Learned estimates of DFT results for materials that may not exist (not calculations):

With ML-r2SCAN+rVV10, we obtain for the (110) face of Cs5InSe4 (space group No. 14) a surface energy of 0.3 J/m². Calculations on diffusion of interstitial strontium in SrZrO3 (strontium zirconate) (space group No. 221) (ion charge: 2, path: the easiest) with ML-HSE06 on a learned potential's paths yield a migration barrier of 1.0 eV. Calculations on amorphous B37C3Fe52S8 with ML-r²SCAN (remark: a learned potential made the glass) yield a formation energy of 0.0 eV/atom. With ML-r²SCAN, we obtain for Y2CrNiSi2C (space group No. 8) a shear modulus of 78 GPa. With ML-r²SCAN, we obtain for the (023) face of ScPt2Sn (space group No. 63) a work function of 4.2 eV. With ML-r²SCAN, we obtain for amorphous Al0.64W0.19B0.17O1.785 (remark: a learned potential made the glass) a static dielectric constant of 8. With ML-r2SCAN+rVV10, we obtain for the (10-10) face of Ca3BN3 (space group No. 194) an ionization potential of 2.8 eV. Calculations on C2H5O2N (glycine) (space group No. 144) with ML-HSE06 (remark: without LO-TO splitting) yield a highest zone-center phonon frequency of 3369 cm⁻¹. With ML-r²SCAN, we obtain for the (110) surface of BeZn2P2 (space group I-42d) an ionization potential of 5.1 eV. Calculations on Ca3Ni2O7 (space group R-3) with ML-HSE06 yield an estimated band gap of 2.1 eV. Calculations on the (130) surface of Ca7In3N2 (space group Cmmm) with ML-r2SCAN+rVV10 yield a work function of 3.0 eV. With ML-r²SCAN, we obtain for CaGdGaHfO6 (space group No. 7) a shear modulus of 90 GPa. Calculations on orthorhombic LaLuO3(100) deposited on tetragonal SrS2(112) with ML-r2SCAN+rVV10 with HSE06 band edges yield a valence offset (film less substrate) of -2.2 eV. Calculations on amorphous Ti0.49Si0.43Al0.08O1.96 with an ML model of a learned potential yield a density of 3.0 g/cm³. Calculations on the InAs/Al0.875Ga0.125As0.75Sb0.25 heterojunction, (001) orientation, at the in-plane lattice constant of InP with ML-HSE06 with spin–orbit coupling (remark: this method failed a lab check) yield a hole barrier from the first layer into the second of 0.2 eV. With ML-r²SCAN, we obtain for the GaLa/a-HfO2 interface, with 7 O/nm² at the interface (remark: a learned potential made the glass) a unrelaxed work of separation of 3.2 J/m².